Estimates, from a fitted model

For each compound: ML-estimated elastic modulus E [gigapascals]; ML-estimated atomic volume [Å³]; ML-estimated formation energy [eV per atom]
Fe0.17Co0.83 = 205 11.3 -0.04
La3Ti5B15O37 [Cc] = 148 10.5 -2.98
LiZrSn1.95Al0.05 = 113 20 -0.53
Mg$_{0.1}$Co$_{2.9}$O$_{4}$ = 212 9.4 -1.40
SrBa$_{6}$O(PO$_{4}$)$_{4}$ = 92 15.4 -3.27
Y$_{2}$Pt$_{2}$O$_{7}$ = 237 11.9 -2.26
Dy$_{2}$CoGe$_{2}$ = 148 19.6 -0.80
monoclinic Ba$_{2}$TaN$_{3}$ [#15] = 83 19.9 -1.27
N$_{0.15}$Nb$_{0.85}$C$_{0.94}$ = 505 10.6 -0.67
Co$_{2}$WSi$_{4}$ = 261 13.0 -0.35
C$_{4}$La$_{0.8}$NTi$_{3.2}$Zr = 331 12.3 -1.06
MnO$_{6}$Si$_{2}$ = 145 11.8 -2.66
Ba$_{3}$HN$_{3}$O = 49.1 18.7 -1.19
Er$_{2}$Dy$_{2}$Lu$_{2}$Si$_{6}$O$_{21}$ = 177 12.8 -3.55
K$_{3.68}$Rb$_{0.32}$IrO$_{4}$ = 41.5 19.2 -1.44
Nb0.4Mn2.6 = 197 13.1 -0.09